Surrogate-model predictions for known or invented materials (not first-principles results)

ML-r2SCAN run on hexagonal Hf6RhSb2 (space group P-62m) finished: modulus of rigidity (G) = 72 GPa
ML-r2SCAN run on Nb14VSn (space group P4/mmm) finished: modulus of rigidity (G) = 39.5 GPa